{"compound": "orthorhombic Hf₃Ir₂Ru₃", "space_group": "Pmmm", "method": "ML-r2SCAN", "bare plasma frequency ωpl [eV]": 5.05}
{"compound": "tetragonal ScV₂", "space_group": "I4/mmm", "method": "ML-r2SCAN", "r2SCAN plasma frequency [eV]": 2.98}
{"compound": "triclinic Cu₈NiPd₂", "space_group": "P1̄", "method": "ML-r2SCAN", "bare plasma frequency ωpl [eV]": 5.73}
{"compound": "rhombohedral Mg₅₁NiPt₆Y₆Zn", "space_group": "R3̄m", "method": "ML-r2SCAN", "bare plasma frequency ωpl [eV]": 2.97}